ML estimates for materials that may not exist:

ML-r²SCAN run on Sr3Y2Sb8Pd7Pt [P-4m2, No. 115] finished: permittivity at 633 nm (ε2) = 9.2
ML-r2SCAN shifted to the HSE06 gap run on RbAsV2O8 [P-3, No. 147] finished: birefringence at 589 nm = 0.060
ML-r²SCAN run on BaSn(LuO3)2 [R-3] finished: refractive index = 1.89
ML-r2SCAN+rVV10 run on NaCu3Te4 [P-43m, No. 215] finished: states at Fermi level with spin-orbit coupling = 0.597 per eV per atom
ML-r²SCAN run on Mo6MnSi5(0 1 0) [Cmmm, No. 65] finished: tensile surface stress averaged over directions = 2.88 N/m
ML-r²SCAN run on Cu48NiW15 [Fmm2, No. 42] finished: Young's modulus = 200 GPa
ML-r²SCAN run on Co7Sc3B2 [P1, No. 1] finished: daylight through a 10 nm film = 21.2 %
ML-r²SCAN run on W2Al6Ir [P-62m, No. 189] finished: plasmonic quality −ε1/ε2 at 633 nm = 0.02